Estimates, from a fitted model

It is known that As3Cs2In6Te14 has an ML-estimated band gap of 1.02 eV.